# Neural-network predictions for real and hypothetical materials

[ML-r2SCAN] Sc3AlOS5 (Pnma), (001) surface: VBM depth below vacuum = 6.7 eV
[ML-r²SCAN+rVV10] monoclinic Tl2SrTe2 (thallium strontium telluride) (#14), (001) face: VBM depth below vacuum = 4.5 eV
[ML-r²SCAN+rVV10] monoclinic Ba5CaTe6 (barium calcium telluride) (#12), (100) face: VBM depth below vacuum = 4.6 eV
[ML-r2SCAN] (210)-oriented tetragonal BeSi4O9 surface (#77): VBM depth below vacuum = 7.1 eV